compound	method	remark	valence band offset of In0.125Al0.875N with respect to ZnO [eV]
InxAl1−xN (x = 0.125)/ZnO heterostructure, strained to Mg0.3125Zn0.6875O (0001)	ML-HSE06 with spin–orbit coupling	this method failed a lab check	-0.44